# Values estimated by a neural network for possibly hypothetical materials

BaCu2Si3 (Cmcm) by ML-r2SCAN => ħω_p 3.1 eV
Mn26Zn13Si15 (C2/m) by ML-r2SCAN => ħω_p 1.8 eV
HfZrMnFe (P4mm) by ML-r2SCAN => ħω_p 4.3 eV
Ba3Ta3Ge4PS2 (Cm) by ML-r2SCAN => ħω_p 2.3 eV
Li3Y15S18N2 (P-4m2) by ML-r2SCAN => ħω_p 2.9 eV
BeAl4Ga4Rh3 (R-3m) by ML-r2SCAN => ħω_p 5.8 eV
ScRuZn (Imma) by ML-r2SCAN => ħω_p 4.5 eV
FePt8Ga2 (C2/m) by ML-r2SCAN => ħω_p 3.4 eV
LiSr2NiN2 (P42/mnm) by ML-r2SCAN => ħω_p 1.5 eV
Fe4Pt5Ag (P4/mmm) by ML-r2SCAN => ħω_p 6.4 eV
Ba2AuIn5 (Cmcm) by ML-r2SCAN => ħω_p 2.7 eV
Hf3NiAl8 (C2/m) by ML-r2SCAN => ħω_p 3.3 eV
Sc5InSi2 (I4/mcm) by ML-r2SCAN => ħω_p 1.8 eV
Li5Y5Sn3Ge2 (F-43m) by ML-r2SCAN => ħω_p 0.7 eV
LaYV2 (P4mm) by ML-r2SCAN => ħω_p 2.5 eV
La5InAl2 (I4/mcm) by ML-r2SCAN => ħω_p 1.8 eV